Approximate values from a learned model for possibly hypothetical materials.

## CaGeAs2 [No. 122], Ca vacancy hopping, ion charge: 2, path: the easiest
ML-HSE06 on a learned potential's paths results
E_m: 0.5 eV

## Y2Mg4C3Se [No. 13], C vacancy hopping, path: the easiest
ML-r2SCAN on a learned potential's paths results
E_m: 2.2 eV

## ScNb5C5 [No. 12], Sc vacancy hopping, path: the easiest
ML-r2SCAN on a learned potential's paths results
E_m: 4.0 eV

## BaAuPuTe3 [No. 63], Ba vacancy hopping, ion charge: 2, path: the easiest
ML-HSE06 on a learned potential's paths results
E_m: 1.6 eV